Machine-learning estimates, not calculations

| Crystal | Symmetry | System | Theory | Remark | Result |
|---|---|---|---|---|---|
| TiO2 | P42/mnm | interstitial fluorine diffusion, rutile, charge -1 | ML-HSE06 | - | migration barrier 0.58 eV |
| 2H-MoS2 | P63/mmc | Li_Mo-Cl_i pair | surrogate HSE06 | shallow levels aren't counted | ε(0/-1) referenced to the valence band edge 0.42 eV |
| monoclinic ZrO2 | P21/c | Sr substituting for Zr adjacent to one Zr atom in place of a host O atom | surrogate HSE06 | - | fixed-charge binding energy (q = 0) 1.69 eV |
| α-quartz GeO2 | - | Mo_Ge substitution next to a V_Ge vacancy | ML-predicted HSE06 | shallow levels aren't counted | distance of the +1/0 level below the conduction band 3.04 eV |